Every entry in this file is a machine-learned estimate of what the listed functional would return, not a calculated or measured result. Some random noise has been added.

Modelling the Sb(0001)/B-ended aluminium diboride-type ZrB2(0001) boundary decorated with Mn at 6.7 atoms per nm² (remark: not checked against measurements) with surrogate r2SCAN, one finds that the relaxed adhesion energy (work per area to split the interface, minimized over which surface keeps the impurity) is 1.35 J/m².
What does surrogate r2SCAN give for the work of separation (relaxed, with the impurity staying on whichever surface gives the lower energy) of a film of Ni(001) on baddeleyite-type ZrO2(-111) with 0.75 ML of Cl at the interface (remark: not checked against measurements)? 0.62 J/m².
This section concerns a layer of Tl(0001) on a substrate of TaN-ended ε-TaN-type TaN(11-21) with 8.6e14 N atoms per square centimetre sandwiched between them (remark: not checked against measurements), whose relaxed separation energy per unit area in surrogate r2SCAN is about 0.4 J/m2.
Evaluating the relaxed separation energy per unit area for an overlayer of Bi(0001) on zircon-type ZrSiO4(101) with 10.9 atoms of C per square nanometre at the buried interface (remark: not checked against measurements) with surrogate r2SCAN gives about 0.3 J/m².
At the surrogate r2SCAN level, the relaxed separation energy per unit area for La2SiO5(100) (X1 oxyorthosilicate structure) coated with Rh(111), with a sheet density of 9.5e14 Mg atoms per cm² at the boundary (remark: not checked against measurements) is 0.68 J/m².
The surrogate r2SCAN+rVV10 value of the interfacial work of separation (both surfaces relaxed, impurity retained by the one that binds it more strongly) for the Na(110)-on-N-ended TaN(11-21) (ε-TaN structure) interface carrying a sheet density of 1.2e15 C atoms per cm² (remark: this method has passed no lab check, and failed one on pairs that react) is about 1.07 J/m2.
The surrogate r2SCAN result for the relaxed separation work of the Al(001)/MgB2(10-11) (aluminium diboride structure) interface with Cl at an areal density of 13.3 nm^-2 (remark: not checked against measurements) is 2.2 J/m2.
Q: What is the surrogate r2SCAN+rVV10 relaxed work of separation (impurity left on the energetically preferred surface) for Tl(0001) bonded to Pd2Si(0001) (Fe2P structure) with F at a dose of 1.1e15 cm^-2 in between (remark: this method has passed no lab check, and failed one on pairs that react)? A: 0.7 J/m².
Here the relaxed film-substrate work of separation for a layer of La(111) on a substrate of TaC(110) (rock salt structure) with an amount of B equivalent to 0.86 ML sandwiched between them (remark: not checked against measurements) is given by surrogate r2SCAN as 3.2 J/m2.
If surrogate r2SCAN+rVV10 is used for W(110)/Ta-ended TaN(10-12) (tungsten carbide structure) with Zr impurities at 3.5e14 cm⁻² between film and substrate (remark: this method has passed no lab check, and failed one on pairs that react), the resulting interfacial work of separation (both surfaces relaxed, impurity retained by the one that binds it more strongly) is 4.64 J/m2.
Surrogate r2SCAN puts the interfacial work of separation (both surfaces relaxed, impurity retained by the one that binds it more strongly) for Cu(111) on baddeleyite-type HfO2(-111) with C at an areal density of 8.0 nm^-2 trapped beneath the film (remark: not checked against measurements) at 0.6 J/m².
If you need the work of separation (relaxed separated slabs minus the joined interface, per unit area, with the impurity on its preferred side) for rock salt-type MgO(110) covered first with an amount of Cl equivalent to 1/4 ML and then with Pb(111) (remark: this method failed a lab check: a work of adhesion's change between two substrates), surrogate r2SCAN+rVV10 gives 1.2 J/m2.
The surrogate r2SCAN relaxed work of separation (impurity left on the energetically preferred surface) for Mo(110) on β-YF3-type YF3(010) with 4.8 O atoms per square nanometre between them (remark: not checked against measurements) is 0.2 J/m2.
